orthorhombic Hf2 Tl1 (Pmmn) | ML-r2SCAN meta-GGA | plasmonic figure of merit −ε′/ε″ at 633 nm: 0.0
trigonal B2 In1 K1 N2 (P31m) | ML-r2SCAN meta-GGA | plasmonic figure of merit −ε′/ε″ at 633 nm: 0.8
tetragonal Ga4 La2 Ni3 Sn1 (P-4m2) | ML-r2SCAN meta-GGA | plasmonic figure of merit −ε′/ε″ at 633 nm: 0.1
tetragonal Ag1 Au3 La3 (P4mm) | ML-r2SCAN meta-GGA | plasmonic figure of merit −ε′/ε″ at 633 nm: 0.5
monoclinic Ag2 Al2 Au1 Mg6 (C2/m) | ML-r2SCAN meta-GGA | plasmonic figure of merit −ε′/ε″ at 633 nm: 0.9
orthorhombic Be2 Bi10 Ca5 Mg5 Zn2 (Amm2) | ML-r2SCAN meta-GGA | plasmonic figure of merit −ε′/ε″ at 633 nm: 0.0
tetragonal Au4 Ba2 Ga3 Zn1 (P-4m2) | ML-r2SCAN meta-GGA | plasmonic figure of merit −ε′/ε″ at 633 nm: 0.5
tetragonal Nb2 Ru3 Zr1 (P4/mmm) | ML-r2SCAN meta-GGA | plasmonic figure of merit −ε′/ε″ at 633 nm: 0.0